{"formula": "Ca2Ni4GaAs3", "sg": "Cm", "xc": "ML-r2SCAN", "ΔE_f [eV per atom]": -0.68}
{"formula": "Sc2Zr3O9", "sg": "C2/m", "xc": "ML-HSE06", "predicted band-gap energy [eV]": 4.13}
{"formula": "amorphous Hf43Zr31Ti26 oxide", "xc": "ML-r2SCAN+rVV10", "remark": "a learned potential made the glass", "energy of formation ΔE_f [eV per atom]": -3.61}
{"formula": "Pnma PtGe(001) on P-6m2 InSe(0001), fit 2", "xc": "ML-r2SCAN+rVV10 with HSE06 band edges", "remark": "this method failed a lab check", "n-type Schottky barrier [eV]": -0.14}
{"formula": "LaAu2Bi", "sg": "P63/mmc", "xc": "ML-r2SCAN+rVV10", "predicted band-gap energy [eV]": 0.00}
{"formula": "LiHfO(TaO4)", "sg": "Pnma", "xc": "ML-r2SCAN", "remark": "without LO-TO splitting", "highest Γ-point phonon frequency [1/cm]": 958}
{"formula": "Cs4AuHCl2", "sg": "P2/m", "case": "Cl vacancy", "xc": "ML-DD-RSH-CAM", "remark": "further charges may be stable", "transition level ε(0/+) measured from the VBM [eV]": 3.40}
{"formula": "Na(110)/TiO2(101) (rutile type) interface", "xc": "ML-r2SCAN+rVV10 with HSE06 band edges", "n-type Schottky barrier [eV]": 0.20}
{"formula": "Cu2Mg10NiSn5", "sg": "P4/m", "xc": "ML-r2SCAN", "ΔE_f [eV per atom]": -0.12}
{"formula": "amorphous Ge24Se63Te13", "xc": "ML-r2SCAN+rVV10", "remark": "a learned potential made the glass", "elastic modulus (E) [GPa]": 14.4}
{"formula": "Ba2CaGa2P4", "sg": "C2/m", "xc": "ML-r2SCAN and r2SCAN+rVV10", "ε_s": 18.4}
{"formula": "Tl2O(0001) covered by TiN(100)", "xc": "ML-r2SCAN+rVV10 with HSE06 band edges", "remark": "this method failed a lab check", "n-type Schottky barrier [eV]": -0.50}
{"formula": "a-Y0.9Hf0.1O1.55 on top of ML MoTe2", "xc": "ML-r2SCAN with hybrid band edges", "remark": "a learned potential made the glass; this method failed a lab check", "electron injection barrier [eV]": 2.80}
{"formula": "Ru3W/a-Al2O3 interface, interfacial oxygen 4.5 nm⁻²", "xc": "ML-r2SCAN", "remark": "a learned potential made the glass", "work of separation with slabs frozen at the interface geometry [J m-2]": 1.89}
{"formula": "ZnTe(100) covered by ScPd3(100)", "xc": "ML-r2SCAN+rVV10", "remark": "this method failed a lab check", "W_sep [J m-2]": 1.96}
{"formula": "indium vanadate", "sg": "P41", "case": "(210) slab, from the bulk band edges", "xc": "ML-r2SCAN", "valence band maximum below the vacuum level [eV]": 8.02}
{"formula": "Zn0.0625Mg0.9375S0.75Se0.25/Ge on a (001) Si substrate", "xc": "ML-HSE06 + SOC", "remark": "this method failed a lab check", "barrier height for holes going from the first layer to the second layer [eV]": -2.44}
{"formula": "AgHgSeI", "sg": "Pmma", "case": "Ag migration by the interstitial mechanism, charge: 1, path: the easiest", "xc": "ML-HSE06 on a learned potential's paths", "E_mig [eV]": 0.10}
{"formula": "amorphous Sb25S11Te64", "xc": "ML-HSE06", "remark": "a learned potential made the glass", "predicted band gap excluding tail states [eV]": 1.19}
{"formula": "Fe2HfTi", "sg": "P4/mmm", "case": "(111) slab", "xc": "ML-r2SCAN", "vacuum work function [eV]": 4.10}
{"formula": "Cd(0001) on MoSi-ended Mo3Si(001) (A15 structure)", "xc": "ML-r2SCAN+rVV10", "remark": "this method failed a lab check", "W_sep [J m-2]": 2.11}
{"formula": "Pmc21 AlInN2(100) [wurtzite (11-20)] on Pnnm Zr2Se(010)", "xc": "ML-r2SCAN+rVV10", "remark": "this method failed a lab check", "W_sep [J m-2]": 3.02}
{"formula": "mercury(II) hexafluorosilicate", "sg": "R-3", "case": "(31-42) slab, from the bulk band edges", "xc": "ML-r2SCAN+rVV10", "valence band maximum below the vacuum level [eV]": 10.02}
{"formula": "CoKO", "sg": "I4/mmm", "xc": "ML-HSE06", "ion-clamped dielectric constant": 3.68}
{"formula": "Ca3V2Ga6", "sg": "Pmmn", "case": "(012) surface", "xc": "ML-r2SCAN", "specific surface energy [J m-2]": 1.07}
{"formula": "Au2F8Mg", "sg": "P21/c", "case": "missing fluorine atom (VF), in the growth that favours it most", "xc": "ML-r2SCAN with HSE06 band edges", "remark": "further charges may be stable", "energy of defect formation with the Fermi level at the gap centre [eV]": 1.12}
{"formula": "MgS0.125Se0.875/GaAs0.3125P0.6875 on InAs0.3125P0.6875(001)", "xc": "ML-HSE06 + SOC", "remark": "this method failed a lab check", "barrier height for electrons going from the first layer to the second layer [eV]": -0.67}
{"formula": "Ca2CuSc2", "sg": "Immm", "xc": "ML-r2SCAN", "plasma frequency [eV]": 2.53}
{"formula": "As2La2Pd", "sg": "P63/mmc", "case": "(11-28) slab", "xc": "ML-RPBE", "*CO adsorption energy ΔE from RPBE [eV]": -0.97}
{"formula": "Ag2MnS4Sn", "sg": "I222", "xc": "ML-r2SCAN", "hole effective mass m_p* [m0]": 1.01}
{"formula": "SrGa2Si4Mo2P10", "sg": "P63/mmc", "xc": "ML-r2SCAN+rVV10", "remark": "without LO-TO splitting", "highest Γ-point phonon frequency [1/cm]": 553}
{"formula": "C2HfMn2", "sg": "R-3m", "xc": "ML-r2SCAN", "bulk modulus [GPa]": 189}